crystal, symmetry, case, method, ionization energy [eV]
In₂CrO₆, P4₂/mnm, "(100) slab, from the bulk band edges", ML-DFT (r2SCAN), 7.43
ZnC₄N₂S₄O₈Cl₁₂, P2₁/c, "(100) slab, from the bulk band edges", ML-hybrid DFT (HSE06), 8.11
Ba₂Cu(SeO₄)₂·6H₂O, P2₁/c, "(010) slab, from the bulk band edges", ML-hybrid DFT (HSE06), 7.41
manganese(II) chromate (MnCrO₄), Cmcm, "(011) slab, from the bulk band edges", ML-hybrid DFT (HSE06), 7.22